# Surrogate-model predictions for materials that may not exist

When the (100) surface of Y4As2O (I4/mmm) is calculated with ML-r2SCAN+rVV10, the work function is 3.02 eV.